Output of a DFT surrogate for real and hypothetical materials (not simulated directly)

With ML-r²SCAN, we obtain for CaY5Ti6 intermetallic (space group Immm) an elastic constant (C44) of 33.0 GPa.

With ML-r²SCAN, we obtain for zirconium copper silicide (ZrCu2Si2) (space group I4/mmm) a colour CIELAB (L*) of 77.1.

Calculations on potassium manganese tin telluride (K2MnSnTe4) (space group I-42m) with ML-r2SCAN+rVV10 and PBEsol+U yield a largest shear d of 9.0 pC/N.

Calculations on magnesium scandium boride (Mg4ScB3) (space group I4/mmm) with ML-r²SCAN yield a Young's modulus of 133 GPa.

Calculations on LaYCu2O2Te2 (space group P4mm) with ML-r²SCAN yield a hole density of states mass of 2.16 m_e.

With ML-r²SCAN, we obtain for the (101) surface of MgRuIn4 (space group I4/mcm) a tensile surface stress averaged over directions of 0.78 N/m.

With ML-r²SCAN, we obtain for Ce2Cu(SO4)2(OH)4 (space group P2_1/c) a distance to the next valence band of its spin of 0.004 eV.

Calculations on barium copper arsenide (BaCu3As2) (space group C2/m) with ML-r²SCAN yield a reflectance (633 nm) of 37.2 %.

Calculations on Y2ZnSn intermetallic (space group Pna2_1) with ML-r²SCAN yield a mean sound speed of 2.95 km/s.

With ML-r²SCAN, we obtain for Ca3PtSn3 intermetallic (space group C2/m) a states at the Fermi level of 0.332 per eV per atom.

Calculations on bismuth indium selenide (Bi3InSe6) (space group Cmc2_1) with ML-r2SCAN+rVV10 shifted to the HSE06 gap yield a refractive index at long wavelengths of 3.81.

Calculations on molybdenum iron germanide (MoFeGe6) (space group P4/mmm) with ML-r²SCAN yield an interband ε2 (3 eV) of 29.4.

With ML-r²SCAN, we obtain for V2Mn3Sn4 (space group P21/c) a resistivity times mean free path along best axis of 26.9 ×10⁻¹⁶ Ω m².

With ML-r²SCAN, we obtain for UNb4Mg intermetallic (space group F-43m) a reflectance (450 nm) of 58.3 %.

With ML-r2SCAN+rVV10 shifted to the HSE06 gap, we obtain for RbCuBr2 (space group R-3m) a refractive index at 589 nm (along c) of 1.67.

Calculations on titanium gold carbide (Ti3AuC) (space group Cmcm) with ML-r²SCAN yield a lowest plasma frequency of 1.99 eV.

With ML-r²SCAN, we obtain for Mg2Zn3TeS4 (space group P1) a Young's modulus of 67 GPa.

Calculations on Ac(TeO3)F (space group P2_1/c) with ML-r2SCAN+rVV10 yield a vibrational free energy (1000 K) of -301 meV/atom.

With ML-HSE06, we obtain for Mg_In in sodium thulium indium selenide (Na3Tm2InSe6) (space group C2/m) (remark: further charges may be stable; 4f levels left out) a transition level below conduction band (0/-1) of 1.97 eV.

Calculations on cesium rubidium potassium antimonide (CsRb4KSb2) (space group P-6m2) (temp. 300 K) with ML-r2SCAN+rVV10 yield a heat capacity weighted anharmonic linewidth percent of frequency of 5.89.

Calculations on cubic iron disulfide (100) deposited on orthorhombic calcium sulfate (010) with ML-r2SCAN+rVV10 yield a shortest distance across of 2.46 Å.

Calculations on PaBrO2 (space group P2_1/c) with ML-r2SCAN shifted to the HSE06 gap with spin–orbit coupling yield a refractive index at 589 nm (along c) of 2.23.

Calculations on CaMnSiS4 (space group I222) with ML-r2SCAN shifted to the HSE06 gap yield a refractive index at 589 nm of 2.34.

With ML-r²SCAN, we obtain for Ge17H11LaO11 (space group P-1) a r2SCAN gap without the coupling of 2.25 eV.

Calculations on the interface between CuZn(110) and titanium carbide (001) with ML-r2SCAN+rVV10 (remark: this method failed a lab check) yield a contact angle of 71 degrees.

With ML-r²SCAN, we obtain for vanadium sesquisulfide (V2S3) (space group R-3) a wavelength (dip in reflectance) of 562 nm.

With ML-r²SCAN, we obtain for NiZn4 intermetallic (space group I4/m) a lowest plasma frequency of 6.27 eV.

With ML-r²SCAN, we obtain for Ca2Cr2HgMoO12 (space group Pc) a net moment of 0.000 μB/atom.

With ML-r2SCAN+U and HSE06, we obtain for Ba9Sr6B10O30 (space group P-4) a strongest infrared line of 1231 cm-1.

With ML-r2SCAN with spin–orbit coupling, we obtain for francium lead magnesium fluoride (Fr2PbMgF6) (space group Fm-3m) a conduction spin splitting coefficient α of 0.0000 eV Å.

With ML-r2SCAN+U, we obtain for YRuGeO5 (space group P-1) an estimated least direct gap slope with log volume of 0.25 eV.

Calculations on pyroxene CaCoGe2O6 (temp. 300 K) with ML-r2SCAN+U yield a median speed (heat carriers) of 3.14 km/s.